Output of a DFT surrogate for real and hypothetical materials (not calculations).

cubic SrTiO3 (100) covered by orthorhombic Ag3Sn (100) / ML-r2SCAN+rVV10 with HSE06 band edges (remark: this method failed a lab check) / Schottky barrier Φp 3.07 eV
monoclinic Ag2SiS3 (001) covered by fcc Pd (110) / ML-r2SCAN+rVV10 with HSE06 band edges (remark: this method failed a lab check) / Schottky barrier Φp 1.21 eV
Pm-3m HfIr3(111) on F-43m ZnSe(110) / ML-r2SCAN+rVV10 with HSE06 band edges (remark: this method failed a lab check) / Schottky barrier Φp 1.72 eV
orthorhombic Rb2S3 (110) covered by hexagonal Ru (0001) / ML-r2SCAN+rVV10 with HSE06 band edges (remark: this method failed a lab check) / Schottky barrier Φp 0.86 eV